Surrogate-model predictions

film of L12 NbIr3(110) on monoclinic Sr2Ru3O10(100) | estimated r2SCAN+rVV10 | work of separation: 3.1 J/m²
P63/mmc Ti(0001) on P-3c1 Mg4Nb2O9(0001) | estimated r2SCAN+rVV10 (remark: this method failed a lab check: work of separation) | work of separation: 2.79 J/m²